Q: What does ML-r2SCAN, quasi-harmonic to first order give for Ga3Ho2Si (P6/mmm, #191)?
A: The r²SCAN orientation-averaged coefficient of linear thermal expansion at 300 K is 12.3 ×10⁻⁶ K⁻¹.

Task: estimate the ML-r²SCAN result for the neutral nickel vacancy in NiSi3 (Pm-3m, #221) (at the Ni-rich extreme).
Answer: formation enthalpy 1.87 eV

Q: What does ML-HSE06 give for AlBaO6SrTa (P-3m1, #164)?
A: The predicted energy gap is 5.05 eV.

Q: What does ML-PBEsol give for CuGa2In5Pd7Si2 (R3m, #160)?
A: The bulk modulus B is 122 GPa.

Q: What does ML-r2SCAN+rVV10 give for the (10-1) surface of Sc2GeTe2S2 (P21/m) (from the bulk band edges)?
A: The valence band maximum below the vacuum level is 5.07 eV.

Task: estimate the ML-r²SCAN result for Mg16OS15 (I-43m).
Answer: electron effective mass m* 0.31 m0

Task: estimate the ML-r2SCAN+rVV10 result for amorphous boron-hydrogen (94 at.% B and 6 at.% H, ρ = 2.280 g/cm³) (remark: a learned potential made the glass).
Answer: Young's modulus 326 GPa

Task: estimate the ML-r2SCAN+rVV10 result for As4In2Sr3 (C2/c, #15).
Answer: electron effective mass m* 0.181 m0

Task: estimate the ML-r²SCAN result for the (001) surface of RbKUO4 (I4mm).
Answer: surface energy 0.33 J/m2

Q: What does ML-r2SCAN with HSE06 band edges give for substitutional lanthanum on the calcium site in ordered Ba0.5Ca0.5O (Pnma, #62) (growth conditions most conducive to defect formation) (remark: further charges may be stable)?
A: The formation energy (E_F = E_g/2) is -1.13 eV.

Task: estimate the ML-r2SCAN+rVV10 result for GeNdRu (P4/nmm, #129).
Answer: shear modulus 48.5 GPa

Task: estimate the ML-r2SCAN+rVV10 result for 1L germanium monosulfide on a silver(100) electrode.
Answer: unrelaxed interfacial cleavage energy 0.82 J/m2

Task: estimate the ML-r²SCAN result for AgPb on amorphous HfO2 (remark: a learned potential made the glass; this method failed a lab check).
Answer: effective work function 4.08 eV

Q: What does ML-r2SCAN+U give for AgCrP2O7 (P-1)?
A: The electron effective mass m* is 4.3 m0.

Task: estimate the ML-r2SCAN+rVV10 result for amorphous B0.74W0.16Hf0.1O1.79 (remark: a learned potential made the glass).
Answer: density (d) 3.63 g/cm^3

Task: estimate the ML-r²SCAN result for Rh dissolved in Cu at 550 K.
Answer: segregation free energy at grain boundaries (ΔF_seg) -0.13 eV

Task: estimate the ML model of a dielectric-dependent hybrid+SOC result for Ba0.5Pb0.5HfO3/Sr0.5Pb0.5Hf0.5Ti0.5O3 on SrTiO3(001) (remark: this method failed a lab check).
Answer: VBM of Ba0.5Pb0.5HfO3 relative to Sr0.5Pb0.5Hf0.5Ti0.5O3 -0.28 eV

Q: What does ML-r2SCAN+rVV10 give for antimony(0001) grown on barium disilicate (100) (remark: this method failed a lab check)?
A: The W_sep is 0.21 J/m2.

Task: estimate the ML-r2SCAN+rVV10 result for F-43m LiZnP(110) on I4/mmm Bi2O2Te(103) (remark: this method failed a lab check).
Answer: W_sep 0.87 J/m2

Q: What does ML-r2SCAN+rVV10 give for Bi3ISr4 (Pm-3m, #221)?
A: The formation energy from the elements is -1.12 eV per atom.

Q: What does ML-HSE06+D3 give for CaPo (Fm-3m)?
A: The formation energy from the elements is -1.62 eV per atom.

Task: estimate the ML-r2SCAN+rVV10 with HSE06 band edges result for a lead(111)/β-silicon nitride-structured silicon nitride (0001) stack.
Answer: n-type barrier height 3.72 eV

Task: estimate the ML-r²SCAN result for the neutral oxygen vacancy in Ca23O32ZnZr4 (Amm2, #38) (at the O-rich extreme).
Answer: formation enthalpy 6.09 eV

Q: What does ML-r2SCAN+U give for Ba3O24P6V4 (P21, #4)?
A: The formation energy from the elements is -2.85 eV per atom.